Surrogate-model predictions

Within ML-estimated r2SCAN, Te hopping via vacancies in ZrSiO4 (I41/amd) (zircon-type, on O's site, paired with a vacancy of O, charge 0) is found to have a long-range migration barrier of 4.28 eV.
Within ML-HSE06, the S_O-C_i pair in β-Ga2O3 (remark: shallow levels aren't counted) is found to have a +4/+2 thermodynamic level (from VBM) of 1.21 eV.